Estimated by a model fitted to DFT

Task: estimate the ML-estimated HSE06 result for C on Zn's site next to Ga on Zn's site in zinc-blende ZnS in F-43m (remark: shallow levels aren't counted).
Answer: (+/3+) CTL above the VBM 1.18 eV

Task: estimate the surrogate HSE06 result for Sn on Ga's site next to interstitial Mn in wurtzite GaN in P63mc (remark: shallow levels aren't counted).
Answer: (3+/4+) CTL below the CBM 3.16 eV

Task: estimate the ML-HSE06 result for Ta on Sc's site next to interstitial K in cubic Sc2O3 in Ia-3 (remark: shallow levels aren't counted).
Answer: (−/+) CTL above the VBM 5.1 eV

Q: What does ML-predicted HSE06 give for Ga on N's site next to Mg on Al's site in wurtzite AlN in P63mc?
A: The binding energy E_b (Ga_{N}′ + Mg_{Al}′ ⇌ (Ga_{N}–Mg_{Al})′′, energy cost of separating the pair) is -0.61 eV.

Task: estimate the ML-estimated HSE06 result for Ag on Si's site next to a vacancy of O in ZrSiO4 in I41/amd (remark: shallow levels aren't counted).
Answer: (2−/−) CTL above the VBM 5.22 eV

Task: estimate the ML-HSE06 result for a nearest-neighbor Sr_{La}–Se_{O} pair in rhombohedral perovskite lanthanum aluminate.
Answer: binding energy E_b (neutral pair from neutral constituents, energy cost of separating the pair) 1.25 eV

Task: estimate the ML-HSE06 result for a nearest-neighbor Co_{i}–N_{O} pair in zircon-type hafnium silicate.
Answer: binding energy E_b (N_{O}′ + Co_{i}^{••} ⇌ (N_{O}–Co_{i})^{•}, energy cost of separating the pair) 1.81 eV

Task: estimate the estimated HSE06 result for a nearest-neighbor Mn_{i}–Ge_{Si} pair in diamond cubic silicon (remark: shallow levels aren't counted).
Answer: (+/2+) CTL above the VBM 0.34 eV